Approximate values from a learned model for possibly hypothetical materials (not calculations):

ML-r²SCAN gives FeAgAlF6 in P42nm a 66 component of the elastic stiffness tensor in Voigt notation of 61 GPa.